ML-r2SCAN predicts that a-FeNiBP (atomic ratio Fe:Ni:B:P = 75:6:9:10) (remark: a learned potential made the glass; the modulus is about 15% above a fully relaxed glass's) has a modulus of elasticity of 151 GPa. ML-r2SCAN+rVV10 predicts that melt-quenched amorphous GaMoBN (atomic ratio Ga:Mo:B:N = 20:8:33:39, mass density 2.659 g cm⁻³) (remark: a learned potential made the glass) has a modulus of elasticity of 244 GPa.